# Machine-learning estimates (not calculations)

With ML-r2SCAN+rVV10 with HSE06 band edges, we obtain for orthorhombic PdSe2(001) covered by hexagonal WS2(0001) a VBM of WS2 relative to PdSe2 of -0.39 eV.
Calculations on chalcopyrite CuBS2(101) covered by rock-salt NaH(100), coincidence cell 2 with ML-r2SCAN+rVV10 with HSE06 band edges yield a VBM of NaH relative to CuBS2 of -0.99 eV.
Calculations on Pmn21 Cu2MgSiS4(010) on Pmc21 InGaN2(010) [wurtzite (10-10)] with ML-r2SCAN+rVV10 with HSE06 band edges yield a VBM of Cu2MgSiS4 relative to InGaN2 of 0.38 eV.
With ML-r2SCAN+rVV10 with HSE06 band edges, we obtain for cubic NaCl(100) covered by cubic Cu3TaSe4(110) a VBM of Cu3TaSe4 relative to NaCl of 3.17 eV.
With ML-r2SCAN+rVV10 with HSE06 band edges, we obtain for cubic KCl(110) covered by monoclinic Zn2V2O7(110) a VBM of Zn2V2O7 relative to KCl of -0.04 eV.
Calculations on layered LiNbO2(0001) covered by tetragonal CuAlS2(110) with ML-r2SCAN+rVV10 with HSE06 band edges yield a VBM of CuAlS2 relative to LiNbO2 of -2.47 eV.
With ML-r2SCAN+rVV10 with HSE06 band edges, we obtain for orthorhombic CaNb2O4(010) covered by rhombohedral ZnGeO3(0001) a VBM of ZnGeO3 relative to CaNb2O4 of -4.35 eV.
Calculations on cubic GaAs(111)A covered by rhombohedral CaCN2(01-12), coincidence cell 2 with ML-r2SCAN+rVV10 with HSE06 band edges yield a VBM of CaCN2 relative to GaAs of -2.38 eV.
Calculations on Fd-3m La2Hf2O7(110) on P-3m1 BaMg2Bi2(0001) with ML-r2SCAN+rVV10 with HSE06 band edges yield a VBM of La2Hf2O7 relative to BaMg2Bi2 of -4.16 eV.
Calculations on Ibam Ba2ZnSb2(011) on F-43m InP(110) with ML-r2SCAN+rVV10 with HSE06 band edges yield a VBM of Ba2ZnSb2 relative to InP of 0.95 eV.
With ML-r2SCAN+rVV10 with HSE06 band edges, we obtain for cubic LaP(100) covered by tetragonal BaTe2(101) a VBM of BaTe2 relative to LaP of -0.07 eV.
With ML-r2SCAN+rVV10 with HSE06 band edges, we obtain for orthorhombic RuSb2(010) covered by tetragonal BaSrTi2O6(110) [perovskite (100)] a VBM of BaSrTi2O6 relative to RuSb2 of -2.04 eV.
With ML-r2SCAN+rVV10 with HSE06 band edges, we obtain for cubic CaO(100) covered by monoclinic YNbO4(22-1) a VBM of YNbO4 relative to CaO of -0.95 eV.
Calculations on hexagonal BaNiO3(11-20) covered by cubic RbAu(110) with ML-r2SCAN+rVV10 with HSE06 band edges yield a VBM of RbAu relative to BaNiO3 of 2.65 eV.
Calculations on Fm-3m ZrO2(110) on P21 HfZrO4(10-2) [ferroelectric hafnia (210)] with ML-r2SCAN+rVV10 with HSE06 band edges yield a VBM of ZrO2 relative to HfZrO4 of 0.18 eV.
Calculations on rhombohedral NaTlO2(10-14) covered by tetragonal Cu2ZnGeSe4(001) with ML-r2SCAN+rVV10 with HSE06 band edges yield a VBM of Cu2ZnGeSe4 relative to NaTlO2 of 1.51 eV.
With ML-r2SCAN+rVV10 with HSE06 band edges, we obtain for Fm-3m LiCl(100) on P-3m1 SrMg2N2(0001), fit 2 a VBM of LiCl relative to SrMg2N2 of -3.66 eV.
Calculations on trigonal AgScSe2(10-14) covered by trigonal BaMg2Sb2(0001) with ML-r2SCAN+rVV10 with HSE06 band edges yield a VBM of BaMg2Sb2 relative to AgScSe2 of 0.32 eV.
With ML-r2SCAN+rVV10 with HSE06 band edges, we obtain for cubic KZnF3(100) covered by tetragonal LaOF(101) a VBM of LaOF relative to KZnF3 of 1.63 eV.
Calculations on monoclinic BiVO4(010) covered by trigonal SiO2(01-11) with ML-r2SCAN+rVV10 with HSE06 band edges yield a VBM of SiO2 relative to BiVO4 of -1.24 eV.
With ML-r2SCAN+rVV10 with HSE06 band edges, we obtain for cubic HfO2(110) covered by cubic CaSe(100) a VBM of CaSe relative to HfO2 of 2.23 eV.
With ML-r2SCAN+rVV10 with HSE06 band edges, we obtain for P63/mmc InGaO3(11-20) on Pnma Ca3SiO(110) a VBM of InGaO3 relative to Ca3SiO of -3.71 eV.
With ML-r2SCAN+rVV10 with HSE06 band edges, we obtain for cubic HfO2(111) covered by orthorhombic Na2S5(110) a VBM of Na2S5 relative to HfO2 of 2.01 eV.
With ML-r2SCAN+rVV10 with HSE06 band edges, we obtain for rhombohedral InF3(10-14) covered by ilmenite-type CaSnO3(01-12) a VBM of CaSnO3 relative to InF3 of 2.25 eV.
Calculations on cubic Ge(100) covered by β-K2SO4(100), coincidence cell 2 with ML-r2SCAN+rVV10 with HSE06 band edges yield a VBM of K2SO4 relative to Ge of -4.03 eV.
With ML-r2SCAN+rVV10 with HSE06 band edges, we obtain for tetragonal AlGaAs2(100) [zincblende (110)] covered by orthorhombic BiInO3(100) a VBM of BiInO3 relative to AlGaAs2 of -1.88 eV.
Calculations on rhombohedral KSmS2(10-14) covered by rhombohedral RbHoS2(0001) with ML-r2SCAN+rVV10 with HSE06 band edges (remark: 4f levels left out) yield a VBM of RbHoS2 relative to KSmS2 of 2.38 eV.
With ML-r2SCAN+rVV10 with HSE06 band edges, we obtain for SiC(111)B (F-43m) covered by trigonal MgBe2N2(10-11) a VBM of MgBe2N2 relative to SiC of -0.39 eV.
With ML-r2SCAN+rVV10 with HSE06 band edges, we obtain for orthorhombic Na3AgO2(112) covered by cubic GeTe(110) a VBM of GeTe relative to Na3AgO2 of 1.05 eV.
Calculations on Fm-3m CaO(100) on P4/nmm ThOTe(001) with ML-r2SCAN+rVV10 with HSE06 band edges yield a VBM of CaO relative to ThOTe of -0.11 eV.
With ML-r2SCAN+rVV10 with HSE06 band edges, we obtain for orthorhombic KCuO2(010) covered by cubic NaCl(110), coincidence cell 2 a VBM of NaCl relative to KCuO2 of -1.80 eV.
Calculations on orthorhombic Ta3N5(001) covered by rhombohedral KLaO2(10-14) with ML-r2SCAN+rVV10 with HSE06 band edges yield a VBM of KLaO2 relative to Ta3N5 of -1.72 eV.